Estimates, from a fitted model

For each compound: ML-estimated band gap [eV]; ML-estimated atomic volume [Å³]
Pb0.89Sr0.11Se 0.46, 29
thallium tetrachloroaluminate 5.4, 30
Pb0.85Hg0.15HfO3 3.4, 14.1
Ba4.5Cd0.5In4Se4S7 2.6, 28
K6Sb1.52Nb2.48Se25 1.5, 29
NaFeSe3 1.0, 24
Rb3NaNb3AlO11 4.1, 16.0
AlBi2S0.04Se1.96BrCl4 1.7, 28
GaSe0.6Te0.4 1.8, 27
GaKGe3O8 4.9, 14.3
Zn(Bi19S29)2 1.3, 25
Cd0.12Hg0.88S 1.3, 25
Na2Ga2Si0.1Ge0.9S6 3.3, 23
Zn0.93Mn0.07S 3.5, 19.9
NaSrMn2B3O8 4.2, 11.3
Ca4PdO6 2.2, 12.7
Sr3Fe4S9 0.53, 22
CsErCdSe3 2.5, 31
Cd0.94Hg0.06InPSe 1.3, 27
SmN(SbO4)2 3.3, 13.5
TbBa2Se5Ga 2.2, 29
K2DyAg3Se4 1.6, 26
LiGe2O4 5.0, 11.1
Cs2.96K0.04As2Cl9 3.1, 31